Provenance: each value below was estimated by a machine-learned model emulating the named method, and none was calculated or measured. Some random noise has been added.

Here the solute segregation energy (energy with the dopant at its preferred interface site less that with it in the semiconductor) for an extra Zr atom between lattice sites at the buried interface of GdSi-covered Si(110) (remark: an idealized interface) is given by estimated r2SCAN as -4.1 eV.
The short answer is that the estimated r2SCAN segregation energy (final minus initial energy as the dopant leaves the semiconductor interior for the best interface site) for As on the Ge sublattice at the junction of HfAl3 and Ge(110) (remark: an idealized interface) is about -1.3 eV.
[estimated r2SCAN] The interface segregation energy for the C interstitial at the Ti3Pt5 (relaxed from COD 1522192)/Si(110) interface (remark: an idealized interface) is about -1.3 eV.
For the interface segregation energy of S occupying one Si site at the Si3Ge(001) face beneath a layer of amorphous Al0.5Ca0.5O0.91N0.23 (remark: an idealized interface; a learned potential made the glass), estimated r2SCAN yields about -1.3 eV.
For Er5Si3 (Mn5Si3 type) on Si(001) with an extra O atom between lattice sites at the interface (remark: an idealized interface), the estimated r2SCAN segregation energy is -2.2 eV.
